Estimates from a network trained on simulations for known or invented materials (not calculations).

1. GaAl₂SbAs₂ (space group Cmc2₁, no. 36): ML-r²SCAN+rVV10 shear modulus 39.4 GPa
2. Cd₃V₈ZnO₈ (space group P2, no. 3): ML-r²SCAN+U shear modulus 59 GPa
3. AlTiVO4 (space group Imma): ML-r2SCAN meta-GGA shear modulus 89 GPa
4. PdAu₂Si₂Se₆ (space group Pbam, no. 55): ML-r²SCAN+rVV10 shear modulus 11.4 GPa
5. LiZn2InTe4 (space group I-42m): ML-r2SCAN meta-GGA shear modulus 17.3 GPa
6. Pt₁₁Ga₆ (space group P4̄m2, no. 115): ML-r2SCAN meta-GGA shear modulus 54 GPa
7. TaPdP (space group P6̄2m, no. 189): ML-r2SCAN meta-GGA shear modulus 68 GPa
8. Nb₃Si₂B₆C₁₄ (space group P2₁/c, no. 14): ML-r²SCAN+rVV10 shear modulus 168 GPa
9. Ba₁₀Ti₈CuNi (space group C2, no. 5): ML-r2SCAN meta-GGA shear modulus 8.0 GPa
10. sodium metavanadate (space group C2/c, no. 15): ML-r²SCAN+U shear modulus 17.9 GPa
11. Ga₃Te₂ (space group C2/m, no. 12): ML-r²SCAN+rVV10 shear modulus 16.2 GPa
12. Pr₂Zn₁₇ (space group R3̄m, no. 166): ML-r2SCAN meta-GGA shear modulus 61 GPa